Approximate values from a learned model for materials that may not exist (not calculations)

ML-r2SCAN meta-GGA run on Co2Mn5Ni (space group P-4m2, tetragonal) finished: reflectance at 650 nm = 56.5 %
ML-r2SCAN meta-GGA run on Sc3CH3F8 (space group P-3m1) finished: estimated lowest direct bandgap = 3.48 eV